# Values estimated by a neural network for materials that may not exist (not simulated directly)

| crystal | theory | remark | result |
|---|---|---|---|
| Ga–Sb–Te–Se glass (15 at.% Ga, 12 at.% Sb, 56 at.% Te and 17 at.% Se) | ML-HSE06 | a learned potential made the glass | predicted bandgap without tail states 1.3 eV |
| amorphous Ge32Si18Se39Te11 | ML-r²SCAN+D3 | a learned potential made the glass | predicted bandgap without tail states 1.4 eV |
| SiYTaZrOx glass (Si:Y:Ta:Zr = 55:23:13:9) | ML-HSE06 | a learned potential made the glass | predicted bandgap with tail states 5.3 eV |
| amorphous Si52Fe48 oxynitride with 32% N | ML-r2SCAN | a learned potential made the glass | predicted bandgap with tail states 2.2 eV |